Machine-learning estimates, not calculations

At the surrogate r2SCAN+rVV10 level, Co₂MnSn(110) grown on TaRu(101) shows a work of separation W_sep of 4.17 J m-2.
At the surrogate r2SCAN+rVV10 level, TaO₂(110) grown on MgB₂(101̄1) shows a work of separation W_sep of 1.71 J m-2.
At the surrogate r2SCAN+rVV10 level, I41/a CaWO4(101) on Fddd SrN6(113) shows a work of separation W_sep of 0.77 J m-2.
According to surrogate r2SCAN+rVV10, NdCd(111) grown on ThNiSn(110) (remark: this method failed a lab check: work of separation) has a work of separation W_sep of 2.14 J m-2.
According to surrogate r2SCAN+rVV10, Pt₃Ge₂(100) grown on Mo₃Si(110) has a work of separation W_sep of 4.17 J m-2.
According to surrogate r2SCAN+rVV10, PtS(100) grown on LaAsTe(101) has a work of separation W_sep of 1.43 J m-2.
At the surrogate r2SCAN+rVV10 level, PdHg(101) grown on CrB(021) shows a work of separation W_sep of 3.11 J m-2.
According to surrogate r2SCAN+rVV10, Ni(110) grown on SrF₂(111) (remark: this method failed a lab check: work of separation) has a work of separation W_sep of 0.88 J m-2.
At the surrogate r2SCAN+rVV10 level, AlP(110) grown on Ba₂NF(101̄4) shows a work of separation W_sep of 1.08 J m-2.
At the surrogate r2SCAN+rVV10 level, TiN(001) in contact with LiCl(001) (remark: this method failed a lab check: a work of adhesion's change between two substrates) shows a work of separation W_sep of 0.4 J m-2.
According to surrogate r2SCAN+rVV10, TaB(010) grown on NdOCl(001) (remark: this method failed a lab check: work of separation) has a work of separation W_sep of 1 J m-2.
According to surrogate r2SCAN+rVV10, Mo(100) grown on Ti₅Si₃(101̄0) has a work of separation W_sep of 5.03 J m-2.
At the surrogate r2SCAN+rVV10 level, CuTe(001) grown on Ba₂NF(101̄4) (remark: this method failed a lab check: work of separation) shows a work of separation W_sep of 0.7 J m-2.
According to surrogate r2SCAN+rVV10, NbSe₂(0001) grown on ZrPtGe(001) has a work of separation W_sep of 1.32 J m-2.
At the surrogate r2SCAN+rVV10 level, Re(101̄0) grown on MnSb(101̄0) shows a work of separation W_sep of 2.91 J m-2.
At the surrogate r2SCAN+rVV10 level, WN(101̄0) grown on FePt(100) shows a work of separation W_sep of 2.92 J m-2.
At the surrogate r2SCAN+rVV10 level, LaRh(001) grown on Ta₂B(001) shows a work of separation W_sep of 3.06 J m-2.
According to surrogate r2SCAN+rVV10, hexagonal YSi₂(101̄0) grown on LaInO₃(100) (remark: this method failed a lab check: work of separation) has a work of separation W_sep of 1.24 J m-2.
At the surrogate r2SCAN+rVV10 level, Pnma HfSi(001) on P6/mmm YbSi2(10-11) shows a work of separation W_sep of 1.86 J m-2.
According to surrogate r2SCAN+rVV10, TbHg(100) grown on V₃Si(100) has a work of separation W_sep of 3.16 J m-2.
At the surrogate r2SCAN+rVV10 level, LaMg₃(100) grown on Ta₃AlC₂(0001) shows a work of separation W_sep of 2.56 J m-2.
According to surrogate r2SCAN+rVV10, TaN(101̄1) [P6̄m2] grown on TiTe₂(0001) has a work of separation W_sep of 1.89 J m-2.
According to surrogate r2SCAN+rVV10, AuSn₄(010) grown on Re(101̄0) has a work of separation W_sep of 2.6 J m-2.
According to surrogate r2SCAN+rVV10, Ta₃Al₂C(110) grown on Pd(110) has a work of separation W_sep of 5.34 J m-2.